Rough figures, taken from calculations and perturbed at random.

The table lists the approximate HSE E(1+/2+) - E_VBM for a molybdenum-on-gallium substitution in beta-gallia as 2.28 eV.
In this work, the E(1-/0) - E_VBM for S on As's site next to a vacancy of As in zinc-blende GaAs (F-43m) (remark: the host may rearrange around S_As–v_As(0); S_As–v_As(-1) can rearrange into a lower defect; the host may rearrange around S_As–v_As(-1); S_As–v_As can rearrange into a lower defect) at the approximate r²SCAN level is 0.64 eV.
We report the approximate r2SCAN+rVV10 with HSE06 band edges band offset VBM(arsenene) − VBM(CdPSe3) for CdPSe3 on arsenene (remark: this method failed a lab check: barrier for holes) as about 1.04 eV.
Density functional theory with approximate r²SCAN puts the minimum segregation energy for Mo alloyed with Ti (T = 550 K) at 0.0 eV.
This section concerns the vacancy-zinc pair (V_P–Zn_Ga) in gallium(III) phosphide (GaP) (remark: v_P can rearrange into a lower defect), whose binding energy of the complex (neutral pair from neutral constituents, positive = bound) in approximate HSE is 1.72 eV.
Approximate PBE0 binding energy of the complex (Ga_Al (q = 0) + V_Al (q = 0) ⇌ (Ga_Al–V_Al) (q = 0), positive = bound) for the vacancy-gallium pair (V_Al–Ga_Al) in α-aluminium oxide (remark: Ga_Al–v_Al can rearrange into a lower defect; v_Al can rearrange into a lower defect): -0.12 eV.
In the approximate r2SCAN+rVV10 description of monolayer GeSe on a Pt(110) electrode (remark: the sheet didn't stay whole), the work of separation without relaxation is 2.80 J m⁻².
The predicted binding energy of the complex (neutral pair from neutral constituents, positive = bound) for the silicon-fluorine pair (Si_Zn–F_O) in zinc(II) oxide (ZnO), using approximate HSE, is -1.20 eV.
We consider the hydrogen-nitrogen pair (H_i–N_O) in sinoite (disilicon dinitride oxide), for which the approximate HSE E(0/1+) - E_VBM is about -0.61 eV.
The binding energy of the complex (Cl_O (q = +1) + N_O (q = -1) ⇌ (Cl_O–N_O) (q = 0), positive = bound) that approximate r²SCAN assigns to the nitrogen-chlorine pair (N_O–Cl_O) in dicopper oxide (Cu2O) (Pn-3m, cubic) (remark: Cl_O–N_O can rearrange into a lower defect) is 1.23 eV.
If you need the metastable E(5+/6+) - E_VBM for the zirconium-carbon pair (Zr_In–C_O) in c-indium sesquioxide (remark: the host may rearrange around C_O–Zr_In(+5); C_O–Zr_In(+5) may not be converged), approximate HSE gives about 1.48 eV.
System: the oxygen-phosphorus pair (O_i–P_C) in 4H-carborundum; functional: approximate HSE; metastable E(1-/0) - E_VBM: about 0.52 eV.
